Machine-learning estimates for materials that may not exist (not simulated directly):

ML-r2SCAN predicts that Ni<sub>7</sub>Cu<sub>3</sub> (space group R-3m, No. 166) has a universal anisotropy index A^U of 0.95.

ML-r2SCAN gives Pr<sub>2</sub>MnPdC (space group P-3m1, No. 164) a universal anisotropy index A^U of 0.62.

ML-r2SCAN predicts that Na2Mg3Pb2 (space group P-42c) has a universal anisotropy index A^U of 0.34.

ML-r2SCAN+rVV10 predicts that CdInNi2Bi4As4S4 (space group R3m) has a universal anisotropy index A^U of 0.90.

ML-r2SCAN predicts that Ga<sub>6</sub>ZnGe<sub>2</sub> (space group P-62m, No. 189) has a universal anisotropy index A^U of 2.42.

ML-r2SCAN gives La<sub>5</sub>Zr<sub>3</sub> (space group Pmn2<sub>1</sub>, No. 31) a universal anisotropy index A^U of 0.41.

ML-r2SCAN gives Ca4RuCu (space group P21/m) a universal anisotropy index A^U of 1.10.

ML-r2SCAN predicts that NaSr<sub>2</sub>CaGe<sub>24</sub> (space group P4/mmm, No. 123) has a universal anisotropy index A^U of 0.32.